the ZnxCd1−xS (x = 0.5)/Hg0.375Zn0.625S0.5Se0.5 interface, pseudomorphic on GaAs(110) was studied in ML-HSE06 + spin-orbit coupling (remark: this method failed a lab check), where its hole barrier from the first layer into the second equals -0.63 eV.
The (01-12) surface of Zr8O3Cl9 [R-3, rhombohedral] was studied in ML-r2SCAN, where its surface energy equals 0.34 J/m2.